Estimated by a model fitted to DFT

* TaSb2(001) deposited on HoNiSb(110): estimated r²SCAN+rVV10 (remark: this method failed a lab check: work of separation) work of separation 2.24 J/m²
* TaB2(10-11) deposited on HoS(100): estimated r²SCAN+rVV10 work of separation 1.66 J/m²
* HfSi(110) deposited on Pd4S(001): estimated r²SCAN+rVV10 work of separation 4.06 J/m²
* PdCu3(110) deposited on SnF3(110): estimated r²SCAN+rVV10 (remark: this method failed a lab check: work of separation) work of separation 1.3 J/m²
* Ru(0001) on TiB(101) (FeB structure): estimated r²SCAN+rVV10 (remark: this method has passed no lab check, and failed one on pairs that react) work of separation 4.64 J/m²
* Cu(111) deposited on RbF(100): estimated r²SCAN+rVV10 (remark: this method failed a lab check: work of separation) work of separation 0.32 J/m²
* bcc W(100) deposited on MgV2O6(001): estimated r²SCAN+rVV10 (remark: this method failed a lab check: work of separation) work of separation 2.84 J/m²
* Sr(0001) deposited on Pt3Ge2(001): estimated r²SCAN+rVV10 work of separation 2.29 J/m²
* Nb(110) in contact with anti-CdI2-type Nb2C(01−11): estimated r²SCAN+rVV10 (remark: this method has passed no lab check, and failed one on pairs that react) work of separation 4.16 J/m²
* Ta2GaC(0001) deposited on cubic TaN(100): estimated r²SCAN+rVV10 work of separation 3.96 J/m²
* hexagonal MoS2(0001) deposited on InPS4(100): estimated r²SCAN+rVV10 work of separation 0.19 J/m²
* Cu2SiSe3(010) deposited on CdTe(100): estimated r²SCAN+rVV10 work of separation 0.27 J/m²